ordered MgSn0.5Si0.5P2 (space group #82), Sb replacing Sn by ML-HSE06 hybrid DFT (remark: further charges may be stable) => transition level above valence band (+1/0) 1.78 eV
Ca4O(AsO4)2 (space group #14), Ca on the As site by ML-r2SCAN with HSE06 band edges (remark: further charges may be stable) => transition level above valence band (+1/0) 1.39 eV
RbGaCr2O8 (space group #12), Si replacing Ga by ML-r2SCAN with HSE06 band edges (remark: further charges may be stable) => transition level above valence band (+1/0) 2.61 eV
trirutile-type magnesium tantalate, Fe replacing Ta by ML-r2SCAN with HSE06 band edges (remark: further charges may be stable) => transition level above valence band (+1/0) 0.75 eV
BaSrTiGeO6 (space group #216), Ba vacancy defect by ML-HSE06 hybrid DFT (remark: further charges may be stable) => transition level above valence band (+1/0) 0.71 eV
HfSn2O6 (space group #42), native Hf interstitial by ML-DD-RSH-CAM (remark: further charges may be stable) => transition level above valence band (+1/0) 4.78 eV
Sr2NdTaO6 (space group P21/c), W on Ta's site by ML-r2SCAN with HSE06 band edges (remark: further charges may be stable; 4f levels left out) => transition level above valence band (+1/0) 4.01 eV
Mg3(PO3)2 (space group #167), Se replacing P by ML-HSE06 hybrid DFT (remark: further charges may be stable) => transition level above valence band (+1/0) 2.72 eV
Ga2AlSb3 (space group I-4m2), Sb on Al's site by ML-DD-RSH-CAM (remark: further charges may be stable) => transition level above valence band (+1/0) 0.92 eV
ZnInGaO4 (space group R3m), In vacancy by ML-HSE06 hybrid DFT (remark: further charges may be stable) => transition level above valence band (+1/0) 1.09 eV
ScVO4 (scandium vanadate) (space group #141), Cl replacing O by ML-HSE06 hybrid DFT (remark: further charges may be stable) => transition level above valence band (+1/0) 2.89 eV
TiO2 (space group P42/mnm), interstitial Li by ML-HSE06 hybrid DFT (remark: further charges may be stable) => transition level above valence band (+1/0) 3.23 eV
YBO3 (space group P21/m), interstitial O by ML-DD-RSH-CAM (remark: further charges may be stable) => transition level above valence band (+1/0) 1.74 eV
TiGeO4 (space group #38), native O interstitial by ML-HSE06 hybrid DFT (remark: further charges may be stable) => transition level above valence band (+1/0) 0.78 eV
NdNbO4 (neodymium niobate) (space group #13), W replacing Nb by ML-r2SCAN with HSE06 band edges (remark: further charges may be stable; 4f levels left out) => transition level above valence band (+1/0) 3.86 eV
Sr2Ca(BO3)2 (space group #12), O vacancy defect by ML-DD-RSH-CAM (remark: further charges may be stable) => transition level above valence band (+1/0) 4.96 eV
Ga2O3 (space group C2/m), Cr on Ga's site by ML-HSE06 hybrid DFT (remark: further charges may be stable) => transition level above valence band (+1/0) 1.25 eV
Be2Sn2As3P (space group C2), Cu on Be's site by ML-HSE06 hybrid DFT (remark: further charges may be stable) => transition level above valence band (+1/0) 0.01 eV
GaMg2NbN4 (space group #31), Nb on the Mg site by ML-r2SCAN with HSE06 band edges (remark: further charges may be stable) => transition level above valence band (+1/0) 3.29 eV
KLi4NbO5 (space group #2), I replacing O by ML-r2SCAN with HSE06 band edges (remark: further charges may be stable) => transition level above valence band (+1/0) 4.11 eV
GaN (gallium nitride) (space group #186), Si replacing Ga by ML-HSE06 hybrid DFT (remark: further charges may be stable) => transition level above valence band (+1/0) 3.19 eV
Sr2V2O7 (strontium pyrovanadate) (space group #14), O vacancy defect by ML-r2SCAN with HSE06 band edges (remark: further charges may be stable) => transition level above valence band (+1/0) 4.20 eV
La2CoTiS5 (space group #58), native La interstitial by ML-HSE06 hybrid DFT (remark: further charges may be stable) => transition level above valence band (+1/0) 1.19 eV
BaCaSi (space group #62), native Si interstitial by ML-r2SCAN with HSE06 band edges (remark: further charges may be stable) => transition level above valence band (+1/0) 0.50 eV
Zn6In3GaAl2S15 (space group #157), N replacing Al by ML-HSE06 hybrid DFT (remark: further charges may be stable) => transition level above valence band (+1/0) 0.47 eV
zircon-type erbium phosphate, N replacing O by ML-HSE06 hybrid DFT (remark: further charges may be stable; 4f levels left out) => transition level above valence band (+1/0) 1.36 eV
CaGa6GeSe11 (space group #7), Ga on the Ge site by ML-DD-RSH-CAM (remark: further charges may be stable) => transition level above valence band (+1/0) 1.56 eV
Y3GaP4 (space group #215), P on the Ga site by ML-DD-RSH-CAM (remark: further charges may be stable) => transition level above valence band (+1/0) 0.86 eV
Sr2ZnN2 (space group I4/mmm), Ni on Zn's site by ML-r2SCAN with HSE06 band edges (remark: further charges may be stable) => transition level above valence band (+1/0) 0.58 eV
Pb2(BO3)Br (space group #150), Se replacing Br by ML-HSE06 hybrid DFT (remark: further charges may be stable) => transition level above valence band (+1/0) 0.94 eV
MgZn2WN4 (space group I-42m), interstitial N by ML-r2SCAN with HSE06 band edges (remark: further charges may be stable) => transition level above valence band (+1/0) 1.48 eV
Ga3BiO6 (space group R-3), S on Bi's site by ML-DD-RSH-CAM (remark: further charges may be stable) => transition level above valence band (+1/0) 2.96 eV